Surrogate-model predictions

With surrogate HSE06 hybrid DFT, we obtain for F on O's site next to interstitial O in monoclinic ZrO2 (P21/c) a binding energy of the complex (neutral defects, isolated defects minus complex) of 2.69 eV. With ML-HSE06 hybrid DFT, we obtain for the B-Ge pair (B_{In}–Ge_{In}) in zinc-blende indium phosphide a binding energy of the complex ((B_{In}-Ge_{In})^{+} from B_{In}^{0} + Ge_{In}^{+}, isolated defects minus complex) of -0.08 eV. Calculations on the vacancy-Hf pair (V_{O}–Hf_{i}) in monoclinic hafnia (P21/c) with ML-predicted HSE06 hybrid DFT yield a binding energy of the complex ((V_{O}-Hf_{i})^{+} from V_{O}^{0} + Hf_{i}^{+}, isolated defects minus complex) of 1.81 eV. With ML-estimated HSE06 hybrid DFT, we obtain for the Cd-Li pair (Cd_{Ga}–Li_{Ga}) in beta-gallium(III) oxide (C2/m) a binding energy of the complex ((Cd_{Ga}-Li_{Ga})^{3-} from Cd_{Ga}^{-} + Li_{Ga}^{2-}, isolated defects minus complex) of -0.78 eV. Calculations on the Ag-K pair (Ag_{C}–K_{i}) in zinc-blende silicon carbide with ML-predicted HSE06 hybrid DFT yield a binding energy of the complex ((Ag_{C}-K_{i})^{0} from Ag_{C}^{-} + K_{i}^{+}, isolated defects minus complex) of 1.18 eV. Calculations on the In-vacancy pair (In_{Ga}–V_{Ga}) in wurtzite gallium nitride with surrogate HSE06 hybrid DFT yield a binding energy of the complex (Fermi energy at the valence band edge, isolated defects minus complex) of 0.08 eV. With ML-estimated HSE06 hybrid DFT, we obtain for F on O's site next to Li on La's site in rhombohedral LaAlO3 (R-3c) a binding energy of the complex (Fermi energy at the valence band edge, isolated defects minus complex) of 0.19 eV. Calculations on the B-Re pair (B_{As}–Re_{B}) in cubic boron arsenide with ML-HSE06 hybrid DFT yield a binding energy of the complex (neutral defects, isolated defects minus complex) of 3.55 eV.